At the ML-r2SCAN shifted to the HSE06 gap level, Hf₂NbFe₄Bi₂Sb₂ (I-42m, no. 121) shows a refractive index at 589 nm (across c) of 5.80.

At the ML-r²SCAN level, PdInO₂ (I4/mmm, no. 139) shows an interband ε2 (1.5 eV) of 2.54.

At the ML-r²SCAN level, Ba₃Sr₃Mg₂Si₄O₁₆ (C2/c, no. 15) shows an estimated least direct gap of 5.54 eV.

At the ML-r²SCAN level, Ta₂Fe₃Co (P6₃/mmc, no. 194) shows a lowest plasma frequency of 2.18 eV.